Properties predicted by machine learning for materials that may not exist

With ML-r2SCAN+rVV10, we obtain for P63/mmc Ru2B3(10-10) on I4/m Ti5Te4(110) a contact potential of 1.3 eV.

With ML-r2SCAN+rVV10, we obtain for Pnma ZrGe(110) on Pm-3m VTc(110), fit 4 a contact potential of -0.9 eV.

Calculations on VTc (100) [Pm-3m] grown on TbZn (100) [Pm-3m], lattice match 4 with ML-r2SCAN+rVV10 yield a contact potential of 0.0 eV.

Calculations on P42/mnm TaO2(110) on P63/mmc NbSe2(0001) with ML-r2SCAN+rVV10 yield a contact potential of -2.0 eV.

With ML-r2SCAN+rVV10, we obtain for PdSb<sub>2</sub> (111) [Pa-3] grown on Ta<sub>2</sub>N (0001) [P-31m] a contact potential of -0.4 eV.

With ML-r2SCAN+rVV10, we obtain for P21/m HfTe3(001) on I41md TaP(001) a contact potential of 0.4 eV.

Calculations on FeRh (110) [Pm-3m] grown on Ag (100) [Fm-3m] with ML-r2SCAN+rVV10 yield a contact potential of 0.6 eV.

Calculations on TiN (100) [Fm-3m] grown on HfIr<sub>3</sub> (100) [Pm-3m] with ML-r2SCAN+rVV10 yield a contact potential of -2.3 eV.

With ML-r2SCAN+rVV10, we obtain for C2/m TaSb2(10-1) on Fd-3m NdMg2(100) a contact potential of 1.8 eV.

With ML-r2SCAN+rVV10, we obtain for CrB (010) [Cmcm] grown on ZrSi<sub>2</sub> (001) [Cmcm] a contact potential of -0.2 eV.

With ML-r2SCAN+rVV10, we obtain for MgB<sub>2</sub> (10-11) [P6/mmm] grown on FeAl<sub>3</sub>Si<sub>2</sub> (001) [Pbcn] a contact potential of -1.0 eV.

With ML-r2SCAN+rVV10, we obtain for Ir (110) [Fm-3m] grown on InBi (001) [P4/nmm] a contact potential of 0.7 eV.

With ML-r2SCAN+rVV10, we obtain for Fm-3m Fe3Al(111) on I41md TaAs(001) a contact potential of -0.5 eV.

Calculations on Ir<sub>2</sub>Si (010) [Pnma] grown on Fe (110) [Im-3m] with ML-r2SCAN+rVV10 yield a contact potential of 0.2 eV.

Calculations on V<sub>3</sub>Ge (111) [Pm-3n] grown on MoO<sub>2</sub> (100) [P2<sub>1</sub>/c] with ML-r2SCAN+rVV10 yield a contact potential of -0.3 eV.

With ML-r2SCAN+rVV10, we obtain for Pm-3m NbIr3(100) on P6/mmm LaGa2(10-12) a contact potential of 1.4 eV.